Estimates, from a fitted model

# ML-estimated longitudinal velocity [km/s]; ML-estimated volume per atom [Å³]; ML-estimated Debye temperature [K]; ML-estimated total thermal conductivity [W/(m K)]
Zr0.4Hf0.6CoSb: 5.0 18.41 360 11
tetragonal TlK5O4 (P4_2/nmc, tetragonal): 3.87 20.6 250 1.9
Zr1.12Ir0.98Sb0.747Ge0.153: 4.75 19.45 280 5.2
Na0.968Ca0.04Al0.96Mg0.032Si2O6 (C2/c): 8.7 10.07 760 5.9
Sn2NiLa3: 3.60 28.9 200 1.1
CaCs3Br5: 2.48 41.0 130 0.60
Sn3CoScGe2B9: 6.6 11.85 510 17
orthorhombic Yb4Se3 (Pnnm, orthorhombic): 3.47 26.4 220 1.7
Zn0.74Fe0.171Al0.009Mg0.08Ga1.99O4: 7.0 10.57 540 6.4
Be2MnO4: 9.3 8.47 810 10
Sr3Y2(GeO4)3: 6.0 14.29 450 3.3
Ti2AlC0.1N0.9: 8.7 13.01 730 29
hexagonal Cr2SSe (P6_3/mmc, hexagonal): 4.68 16.27 270 4.5
LiCrSe2: 4.27 18.20 290 1.7
monoclinic Fe2WP12 (C2/c, monoclinic): 7.8 14.51 670 11
EuSbRh: 3.77 23.1 210 10
Na0.98Ca0.02Al0.968Mg0.032Si2O6: 8.7 10.07 770 5.9
Si0.1Ge0.9Te: 3.25 27.3 210 1.3
Cr2HoP3: 6.0 15.47 440 4.2
copper(II) iodide (CuI2): 2.37 32.1 130 1.5
RbNbV2O8: 4.81 15.98 330 2.0
Ga2KF7: 5.2 13.02 410 3.5
tetragonal Ca0.73Ba0.27Co1.9As2 (I4/mmm, tetragonal): 4.55 17.82 290 13